Properties predicted by machine learning (not calculations).

| formula | symmetry | system | functional | remark | result |
|---|---|---|---|---|---|
| cubic Pd6Cu2B | Fm-3m | paired Pd-on-Cu and Cu-on-Pd antisites, charge: 0 | ML-r2SCAN | - | energy cost of swapping two nearby atoms 1.0 eV |
| Te-Sn-Se glass (13 at.% Sn and 7 at.% Se, balance Te) | - | - | ML-r2SCAN+rVV10 | a learned potential made the glass | ρ 5.8 g/cm³ |